Estimates, from a fitted model

Columns: ML-estimated Debye temperature [K]; ML-estimated highest phonon frequency [cm⁻¹]; ML-estimated volume per atom [Å³]; ML-estimated formation energy [eV/atom]; ML-estimated Young's modulus [gigapascals]
BaCr2As1.96N0.04 = 266 304 21.3 -0.65 79
LaPd2Ge1.7In0.3 = 263 214 19.46 -0.86 104
Nb0.85Ta0.15 = 260 212 18.07 -0.04 99
YAu4.3Al8Si0.7 = 311 374 17.44 -0.45 134
Nb20.4Ru5.6Co0.1Ge3.9 = 408 293 16.61 -0.33 268
Co2V12H13S2NO6 = 538 1427 8.71 -1.02 167
tetragonal Ni2ZnAs2 (I4/mmm, #139) = 280 271 14.72 -0.33 98
Ca3Ni4Si4 = 401 386 17.44 -0.60 133
NaDy = 157 144 35.3 0.08 20.6
Au2AgY = 197 164 19.35 -0.59 90
InNaRb2P2 = 218 292 29.4 -0.55 36.3
Fd-3m ZrFe0.3Co1.7 = 372 299 14.17 -0.34 185
V0.86Al0.14 = 446 363 14.00 -0.12 156
tetragonal Si3AgAu (I4mm, #107) = 303 379 17.27 0.01 109
Ba4P2O = 206 335 31.1 -1.63 56
TiGeOs2 = 404 264 13.91 -0.50 346